Machine-learning estimates, not calculations

estimated r²SCAN+rVV10 predicts that Ce(111) on La2O3(0001) (A-type sesquioxide structure) (remark: this method failed a lab check: a work of adhesion's change between two substrates) has a work of separation of 1.28 J/m².
estimated r²SCAN+rVV10 predicts that Pm-3m NbIr3(110) on R-3c Zr3O(10-11) has a work of separation of 5.3 J/m².
estimated r²SCAN+rVV10 predicts that Fd-3m HfW2(110) on P213 CoSi(110) has a work of separation of 4.87 J/m².
estimated r²SCAN+rVV10 gives trigonal Ni₂In₃(0001)/rhombohedral HgIn(01-12) a work of separation of 1.58 J/m².